Estimated by a model fitted to DFT

| crystal | space group | case | method | remark | result |
|---|---|---|---|---|---|
| litharge-type SnO | - | Mg on Sn's site next to S on O's site | ML-HSE06 | shallow levels aren't counted | position of the 0/-2 level above the VBM 0.49 eV |
| rutile TiO2 | P42/mnm | Sb on Ti's site next to interstitial vanadium (V, which isn't a vacancy) | ML-predicted HSE06 | shallow levels aren't counted | transition level above valence band (+2/+1) 2.91 eV |
| monoclinic Ga2O3 | - | Ge on the Ga sublattice adjacent to substitutional Sb on the Ga site | ML-estimated HSE06 | shallow levels aren't counted | transition level above valence band (+3/+1) 3.03 eV |
| HfZrO4 | Pc | nearest-neighbour pair of Be on the Zr sublattice and Ta substituting for Hf, an ordered alloy | surrogate HSE06 | shallow levels aren't counted | transition level for -2/-3 relative to the VBM 5.27 eV |
| zinc-blende InP | F-43m | K_In-Be_i pair | ML-predicted HSE06 | shallow levels aren't counted | location of ε(+1/0) above the valence band edge 0 eV |
| α-quartz SiO2 | - | Sn at a site normally held by Si immediately neighbouring one Be atom in place of a host Si atom | surrogate HSE06 | shallow levels aren't counted | energy of the +1/0 transition above the valence band top 0.2 eV |
| corundum (Al2O3) | - | complex of one Ti atom in place of a host Al atom and one Li atom in an interstitial position at nearest-neighbour separation | ML-estimated HSE06 | shallow levels aren't counted | 0/-2 ionization level above the VBM 7.86 eV |
| zinc-blende GaAs | F-43m | As_Ga-Mo_Ga complex | estimated HSE06 | shallow levels aren't counted | +3/+2 ionization level above the VBM 0.12 eV |
| C | Fd-3m | nearest-neighbour configuration of Sn on the C sublattice and the Na-on-C substitution | ML-estimated HSE06 | shallow levels aren't counted | 0/-1 level relative to the VBM 1.84 eV |
| monoclinic HfO2 | - | As_Hf-Li_i complex | surrogate HSE06 | shallow levels aren't counted | +2/0 charge-state transition energy above the VBM 3.03 eV |
| zincite (ZnO) | - | nearest-neighbor pair of a Fe interstitial and Be replacing a Zn atom | ML-predicted HSE06 | shallow levels aren't counted | thermodynamic charge transition level (+2/+1) from the valence band 1.53 eV |
| cubic Sc2O3 | - | W occupying one Sc site adjacent to one F atom in place of a host O atom | surrogate HSE06 | shallow levels aren't counted | transition level above valence band (+1/0) 4.68 eV |
| monoclinic ZrO2 | - | Ga_Zr-W_Zr pair | ML-estimated HSE06 | shallow levels aren't counted | +2/+1 level, VBM-referenced 0.41 eV |
| silicon | - | Al-on-Si substitution paired with the Zn-on-Si substitution at nearest-neighbour distance | surrogate HSE06 | shallow levels aren't counted | 0/-1 level, VBM-referenced 0.28 eV |
| 2H-MoS2 | P63/mmc | first-neighbour pair formed by a single Ti atom replacing Mo and the Ta_Mo substitutional defect | ML-estimated HSE06 | shallow levels aren't counted | thermodynamic -2/-3 level above the valence band 1.14 eV |
| h-BN | P63/mmc | substitutional I on the N sublattice beside Be on the B site | estimated HSE06 | shallow levels aren't counted | energy of the +1/-1 transition above the valence band top 4.59 eV |
| rutile GeO2 | - | C_O-Ga_Ge complex | surrogate HSE06 | shallow levels aren't counted | energy of the +1/-1 transition above the valence band top 2.38 eV |
| crystalline InGaZnO4, with Ga and Zn ordered in rows | - | substitutional Fe on the Zn sublattice paired with a vacant Zn site | ML-predicted HSE06 | shallow levels aren't counted | energy of the +2/0 transition above the valence band top 0.82 eV |
| zircon, ZrSiO4 | - | complex of a Li_Zr substitution and substitutional manganese on the silicon sublattice | surrogate HSE06 | shallow levels aren't counted | -1/-2 ionization level above the VBM 1.59 eV |
| wurtzite BeO | P63mc | first-neighbour pair formed by the Be monovacancy and Ni occupying one Be site | ML-predicted HSE06 | shallow levels aren't counted | transition level above valence band (-1/-2) 2.82 eV |
| hexagonal La2O3 | P-3m1 | C on La's site next to Y on La's site | ML-HSE06 | shallow levels aren't counted | location of ε(+1/-3) above the valence band edge 4.05 eV |
| cubic Y2O3 | Ia-3 | nearest-neighbor pair of Lu on the Y site and substitutional As on the O sublattice | estimated HSE06 | shallow levels aren't counted | (+1/0) level measured from the valence band maximum 2.41 eV |
| wurtzite GaN | - | Mo_Ga substitutional defect next to interstitial H | estimated HSE06 | shallow levels aren't counted | +1/0 level, VBM-referenced 2.47 eV |
| rock-salt MgO | - | Sc on Mg's site next to Sr on Mg's site | ML-predicted HSE06 | shallow levels aren't counted | transition level above valence band (+1/0) 6.18 eV |
| bixbyite In2O3 | - | Li at a site normally held by In as a nearest neighbour of O at an interstitial site | ML-estimated HSE06 | shallow levels aren't counted | ε(+2/+1) above the valence band maximum 0.53 eV |
| hafnon, HfSiO4 | - | zinc substituting for silicon beside tin on the hafnium site | surrogate HSE06 | shallow levels aren't counted | thermodynamic charge transition level (0/-1) from the valence band 1.3 eV |
| zinc-blende SiGe | F-43m | V_Si vacancy beside an Al_Si substitution, an ordered alloy | ML-HSE06 | shallow levels aren't counted | thermodynamic charge transition level (-1/-2) from the valence band 0.68 eV |
| cubic CdTe | - | complex of As on the Te sublattice and Ti at a site normally held by Cd at nearest-neighbour separation | ML-HSE06 | shallow levels aren't counted | transition level above valence band (0/-1) 1.19 eV |
| zinc-blende SiC | - | nearest-neighbour pair of one Ge atom in place of a host Si atom and Ba occupying one C site | ML-HSE06 | shallow levels aren't counted | +1/0 level, VBM-referenced 1.03 eV |
| 2H-WSe2 | P63/mmc | Si atom occupying a Se site next to a vacant W site | ML-HSE06 | shallow levels aren't counted | transition level for +1/0 relative to the VBM 0.15 eV |
| zinc-blende ZnS | F-43m | first-neighbour pair formed by Mg occupying one Zn site and the C interstitial | ML-predicted HSE06 | shallow levels aren't counted | position of the +1/0 level above the VBM 1.1 eV |